# Learned estimates of DFT results (not calculations)

Q: What does ML-HSE06 give for W3MoTe4Se4 (P3m1)?
A: The electronic permittivity is 13.1.

Task: estimate the ML-r²SCAN+U result for Co4InMg3O10 (C2/m, #12).
Answer: electronic permittivity 4.98

Task: estimate the ML-r2SCAN result for Mg2SeS (C2).
Answer: electronic permittivity by r2SCAN 3.99

Task: estimate the ML-HSE06 result for K4HfFe2CuF14 (P-4).
Answer: electronic permittivity 2.27

Q: What does ML-r2SCAN give for K2Ga2Bi2O7 (P-3)?
A: The electronic permittivity by r2SCAN is 3.32.

Task: estimate the ML-HSE06 result for Cs3KB12S20 (P212121).
Answer: electronic permittivity 3.50

Q: What does ML-r2SCAN give for Zn4Sn6N12S (I-43m)?
A: The electronic permittivity is 6.90.

Q: What does ML-HSE06 give for Pa4Mg3O12F2 (R-3m, #166)?
A: The electronic permittivity is 3.89.

Q: What does ML-r2SCAN give for TaSc2Zr2SbO12 (P2_1, #4)?
A: The electronic permittivity by r2SCAN is 4.60.

Q: What does ML-HSE06 give for InKS2 (R-3m, #166)?
A: The electronic permittivity is 4.93.

Task: estimate the ML-HSE06 result for PaPtKSe3 (Cmcm, #63).
Answer: electronic permittivity 8.1

Q: What does ML-r2SCAN give for NpLi2N2 (P-3m1, #164)?
A: The electronic permittivity by r2SCAN is 7.91.

Q: What does ML-r2SCAN give for zinc gallate (ZnGa2O4) (Fd-3m, #227)?
A: The electronic permittivity by r2SCAN is 3.82.

Task: estimate the ML-r2SCAN result for BiTh2TaO8 (P21/m).
Answer: electronic permittivity by r2SCAN 5.16

Task: estimate the ML-r2SCAN result for NbBO4 (I4_1/a, #88).
Answer: electronic permittivity 5.71

Q: What does ML-HSE06 give for In2BeO2F4 (Fddd, #70)?
A: The electronic permittivity is 2.76.